Machine-learning estimates, not calculations

| Crystal | Functional | Remark | W_sep [J m⁻²] |
|---|---|---|---|
| marcasite-type CuSe2(010)/monoclinic Ni3Sn4(20-1) | ML-r²SCAN+rVV10 | - | 1.37 |
| tetragonal Hf2Si(211)/bcc Mo(110) | ML-r²SCAN+rVV10 | - | 4.9 |
| rhombohedral TlErS2(0001)/zircon-type ZrSiO4(100) | ML-r²SCAN+rVV10 | - | 0.24 |
| Pm-3m LaMg(110) on Pm-3m Ca3SnO(110) | ML-r²SCAN+rVV10 | this method failed a lab check: work of separation | 0.91 |
| Fd-3m LiZn(111) on P63/mmc Zr(10-11) | ML-r²SCAN+rVV10 | - | 1.99 |
| orthorhombic ScAlN2(110) [wurtzite (10-10)]/cubic RuSi(110) | ML-r²SCAN+rVV10 | - | 2.74 |
| cubic CoSi2(110)/cubic LaRu2(111) | ML-r²SCAN+rVV10 | - | 2.92 |
| fcc Ac(110)/tetragonal ZnSnP2(110) | ML-r²SCAN+rVV10 | this method failed a lab check: work of separation | 2.3 |
| hexagonal Cr2AlC(10-10)/MAX-phase V2GaC(10-10) | ML-r²SCAN+rVV10 | - | 4.9 |
| tetragonal MoO2(101)/NaTl-type LiGa(110) | ML-r²SCAN+rVV10 | - | 1.91 |
| Pm-3m MgAu(100) on Fm-3m PtSn2(110) | ML-r²SCAN+rVV10 | - | 1.76 |
| cubic TaC(100)/trigonal ZrS2(0001) | ML-r²SCAN+rVV10 | this method failed a lab check: work of separation | 0.96 |
| Cmcm TaB(001) on P21/m MoTe2(001) | ML-r²SCAN+rVV10 | - | 1.4 |
| I4/mmm Gd2BiO2(101) on I4/mmm WSi2(110) | ML-r²SCAN+rVV10 | - | 1.66 |
| hexagonal Ti(10-11)/orthorhombic ZrPtGe(100) | ML-r²SCAN+rVV10 | - | 4.17 |
| cubic TiC(100)/B2 TiRe(110) | ML-r²SCAN+rVV10 | - | 4.61 |
| La(001) on Al-ended Ti3AlC2(0001) (312 MAX structure) | ML-r²SCAN+rVV10 | this method has passed no lab check, and failed one on pairs that react | 2.22 |
| orthorhombic V2C(111)/fcc Cu(111) | ML-r²SCAN+rVV10 | - | 3.32 |
| hexagonal Nb2GaC(0001)/hexagonal LaZn5(10-10) | ML-r²SCAN+rVV10 | - | 3.55 |
| hexagonal Ru(0001)/monoclinic Ni3Sn4(001) | ML-r²SCAN+rVV10 | - | 3.45 |
| rhombohedral LaCuO3(01-12)/cubic RuS2(100) | ML-r²SCAN+rVV10 | this method failed a lab check: work of separation | 2.3 |
| monoclinic TaSb2(001)/α-Mg3Sb2(10-11) | ML-r²SCAN+rVV10 | this method failed a lab check: work of separation | 1.36 |
| MAX-phase Zr2InN(10-10)/orthorhombic Y4C5(010) | ML-r²SCAN+rVV10 | - | 2.06 |
| F-43m AgI(100) on Pnma BiF3(010) | ML-r²SCAN+rVV10 | - | 0.24 |
| Ag(001) bonded to Sc-ended ScB2(0001) (aluminium diboride structure) | ML-r²SCAN+rVV10 | this method has passed no lab check, and failed one on pairs that react | 2.84 |
| B2 PrMg(111)/TiSi2(001) (Fddd) | ML-r²SCAN+rVV10 | - | 2.35 |
| Pm-3m ErMg(100) on P-1 HfZrO4(101) [baddeleyite (-101)] | ML-r²SCAN+rVV10 | this method failed a lab check: work of separation | 2.33 |
| L21 Co2MnAl(100)/orthorhombic Ca2SnO4(010) | ML-r²SCAN+rVV10 | this method failed a lab check: work of separation | 2.79 |
| hexagonal Re(10-10)/cubic KCl(100) | ML-r²SCAN+rVV10 | this method failed a lab check: work of separation | 0.53 |
| cubic ZrN(100)/orthorhombic Hf3AlN(001) | ML-r²SCAN+rVV10 | - | 2.57 |
| Pnma NiGe(011) on P-3m1 SrMg2Bi2(0001) | ML-r²SCAN+rVV10 | this method failed a lab check: work of separation | 1.15 |
| hexagonal TaB2(10-11)/cubic CdSe(111)A | ML-r²SCAN+rVV10 | this method failed a lab check: work of separation | 0.92 |